Estimates, from a fitted model

Table. ML-estimated fundamental band gap [electron-volts].
PTeOs 0.88
GaAgSeS (#9) 2.19
Cs3Sm2Br9 4.78
BaCeSe3 1.70
Mn0.01Zn0.99O 3.31
I5LiPd2 1.17
FePS0.06Se2.94 1.31
CaTl2SnS4 1.97
NaTa2PSe10 1.44
Pb3MnNb2O9 (Pm-3m) 2.30
RbH3S2O6 6.59
Cu0.2Cd1.8As2O7 3.59
RbBiSe1.97S0.03 0.91
Na7In9S20 2.51
Cs2LiSbS4 2.76
KYSnS4 2.52
NiIn0.5Cr0.5O2 1.37
CsBiSnS4 1.81
W0.95Fe0.05S2 1.95
Cs0.85Na0.15Fe2Se3 0.69
Li1.5Na0.5BeSiO4 (#31) 7.76
Be0.99Zn0.01As2 1.20
CsLiS0.7Se0.3O4 6.26
K3Nd(SbS4)2 2.11